Surrogate-model predictions

According to estimated HSE06, the Cl_O-Li_Al pair in α-Al2O3 (space group R-3c) has an energy gain upon Cl_O(+1) + Li_Al(+1) → Cl_O–Li_Al(+2) of 1.43 eV.